- W3Bi (Pm-3n), (110) surface: ML-RPBE ΔE_O (RPBE) -1.1 eV